Wherever a method is named below, the value is a machine-learned estimate of what it would give, not a calculation or measurement. Some random noise has been added.

The estimated r2SCAN+rVV10 result for the relaxed separation work (lower of the values for leaving the impurity on the film or on the substrate) of NbSi2(11-21) coated with Ag(001), with 11.2 atoms of boron per square nanometre at the boundary (remark: this method has passed no lab check, and failed one on pairs that react) is 1.6 J m⁻².
The entry for F on Si's site next to Nb on Si's site in diamond cubic Si (Fd-3m) records the estimated DFT-HSE06 pairing energy for neutral pair from neutral constituents (> 0 is attractive) as 2.4 eV.
Property: segregation energy (minimum dopant energy over interface sites minus its energy within the semiconductor); system: an extra fluorine atom between lattice sites at the interface between W and SiGe(110) (remark: an idealized interface); estimated DFT-r2SCAN value: -0.7 eV.
The estimated DFT-r2SCAN functional places the minimum segregation energy (interface minus semiconductor interior, at the most favourable site) for an interstitial sodium atom at the interface that Ge(001) forms with Ru (remark: an idealized interface) at -1.8 eV.
Q: What is the estimated DFT-HSE06 trap binding energy (last interstitial only, all species neutral, positive if trapped) for the complex formed when the Pt_i defect joins the Sb2V cluster in diamond cubic Si (Fd-3m, #227)? A: 3.5 eV.
Applied to Cu replacing Al paired with Ge replacing Al in zinc-blende AlAs, estimated DFT-HSE06 gives the pairing energy (isolated defects minus complex) for neutral defects as about 1.6 eV.
Result for the Co_Ge–Sc_Ge center in zinc-blende Si0.5Ge0.5 (F-43m, #216, an ordered alloy), estimated DFT-HSE06 level, binding energy for neutral defects (positive means attraction): 0.7 eV.
For the incremental interstitial binding energy of the complex formed when an extra nickel atom between lattice sites joins a vacancy whose nearest neighbours include three N in elemental silicon-I (remark: all defects neutral), estimated DFT-HSE06 yields 1.4 eV.
Here the best-site segregation energy for the ZrSi/Ge(001) interface with interstitial chlorine (remark: an idealized interface) is given by estimated DFT-r2SCAN as -3.5 eV.
What does estimated DFT-HSE06 give for the binding energy (neutral defects, positive = bound) of the nitrogen–cobalt complex ($\mathrm{N_{Ge}}$–$\mathrm{Co_{Si}}$) in zincblende Si$_{0.5}$Ge$_{0.5}$ (atomically ordered alloy)? 2.02 eV.
